tetragonal Ti2VCN2 (No. 139) by ML-DFT-r2SCAN -> bulk modulus 286 GPa
tetragonal Ti2WCu (No. 123) by ML-DFT-r2SCAN -> bulk modulus 164 GPa